Predictions of a model fitted to DFT (not first-principles results):

formula, symmetry, theory, average electron effective mass [m₀]
hexagonal TiV2Se4S2O18, P63mc, ML-r²SCAN+U, 8.8
monoclinic PdAsP, Cc, ML-DFT (r2SCAN), 0.232
tetragonal K2CaSnO4, I-4, ML-DFT (r2SCAN), 0.50
U3Cd4Pb2Br24, Fm-3, ML-r²SCAN+rVV10, 15.3
monoclinic BaGa4Te7, Pc, ML-r²SCAN+rVV10, 0.47
tetragonal AlB2SbP2H3, P-421m, ML-DFT (r2SCAN), 0.54
Ca3Zn4Te2O13, Pnma, ML-DFT (r2SCAN), 0.40
trigonal KLiThBr6, P-31c, ML-r²SCAN+rVV10, 34
tetragonal Ge2TeWO8, I4/mmm, "ML-HSE06 with spin-orbit coupling where it matters, over all directions", 0.83
monoclinic Mg3(BO3)2, C2/c, ML-DFT (r2SCAN), 0.51
orthorhombic PbTe2O3, Pbca, ML-r²SCAN+rVV10, 0.80
monoclinic NaAgO2, C2/m, ML-DFT (r2SCAN), 0.77
rhombohedral CaGe3Se6, R3, ML-DFT (r2SCAN), 0.43
Pd2Co3InF12, P-1, ML-r²SCAN+U, 6.0
Tl4Nb2S11, P-1, ML-r²SCAN+rVV10, 2.8
triclinic La6V5Fe2HgO19, P-1, ML-r²SCAN+U, 4.5